Estimates, from a fitted model

# ML-estimated band gap [eV]; ML-estimated mean atomic volume [Å³]; ML-estimated Vickers hardness H_V [GPa]; ML-estimated thermal conductivity [W/(m K)]
diyttrium tritelluride (Ia-3) 1.3 33.9 2.24 2.09
Ba3AuS4I 2.2 30.4 1.64 0.65
Ba1.94Ca0.06SnS4 2.6 28.5 1.86 0.91
PdCr2Se4 (Fd-3m) 0.55 19.58 3.26 1.78
NaAgSe 1.2 21.8 0.55 0.78
CsCd3.68Zn0.32As3 (P4/mmm) 0.67 27.0 1.83 0.92
lutetium tribromide 5.3 33.2 0.72 1.48
Pr0.25Nd0.75N 1.2 17.01 10.3 2.61